# Values estimated by a neural network for known or invented materials (not calculations)

- TaZr<sub>2</sub>Se<sub>6</sub> [C2/m]: ML-r²SCAN+rVV10 volume-specific absorption cross-section σ<sub>abs</sub>/V of a small sphere in H₂O (400–700 nm) 18.4 μm²/μm³
- Co<sub>4</sub>In<sub>5</sub>Sc<sub>15</sub> [P2/m]: ML-r2SCAN volume-specific absorption cross-section σ<sub>abs</sub>/V of a small sphere in H₂O (400–700 nm) 15.6 μm²/μm³
- W<sub>3</sub>Al<sub>4</sub>Zr<sub>9</sub>Mg<sub>4</sub> [Cmcm]: ML-r2SCAN volume-specific absorption cross-section σ<sub>abs</sub>/V of a small sphere in H₂O (400–700 nm) 13.3 μm²/μm³
- SrNiZrS3 [Cmcm]: ML-r2SCAN volume-specific absorption cross-section σ<sub>abs</sub>/V of a small sphere in H₂O (400–700 nm) 14.7 μm²/μm³
- Se<sub>2</sub>ZrIn [Fm-3m]: ML-r2SCAN volume-specific absorption cross-section σ<sub>abs</sub>/V of a small sphere in H₂O (400–700 nm) 14.7 μm²/μm³
- AlAu<sub>2</sub>Hf<sub>3</sub> [Fd-3m]: ML-r2SCAN volume-specific absorption cross-section σ<sub>abs</sub>/V of a small sphere in H₂O (400–700 nm) 17.1 μm²/μm³
- LaMnNiC2 [I-4m2]: ML-r2SCAN volume-specific absorption cross-section σ<sub>abs</sub>/V of a small sphere in H₂O (400–700 nm) 17.2 μm²/μm³
- AlTi<sub>3</sub>H [Cmcm]: ML-r2SCAN volume-specific absorption cross-section σ<sub>abs</sub>/V of a small sphere in H₂O (400–700 nm) 15.1 μm²/μm³